Values estimated by a neural network for known or invented materials (not simulated directly)

Y$_{2}$PaCo$_{2}$ (space group C2/c) by ML-DFT (r2SCAN) → mass density 8.09 g/cm3
CaFeW2N4 (space group P-4m2) by ML-DFT (r2SCAN) → mass density 9.3 g/cm3